# Learned estimates of DFT results for known or invented materials

BaCa$_2$Ga$_2$Sn$_3$O$_{12}$ (Pm) by ML-r2SCAN → estimated volume deformation potential of the band gap a$_V$ -10.96 eV
orthorhombic BaTiO$_3$(100)/cubic PbSe(111) interface by ML-r²SCAN+rVV10 with HSE06 band edges → CBO (BaTiO$_3$ − PbSe) 0.29 eV